Surrogate-model predictions

Calculations on fcc Ag (100) with a hexagonal LaGa2 (0001) overlayer with ML-r2SCAN+rVV10 yield a work of separation per unit area of 2.05 J/m2.

Calculations on orthorhombic Sr3P4 (010) with a D022 NbGa3 (112) overlayer with ML-r2SCAN+rVV10 (remark: this method failed a lab check: work of separation) yield a work of separation per unit area of 1.24 J/m2.